# Output of a DFT surrogate (not calculations)

We ran ML-r2SCAN on Ce₂O₁₁Te₄ (space group C2/c) and found that its high-frequency dielectric constant ε_∞ (r2SCAN) is 4.6.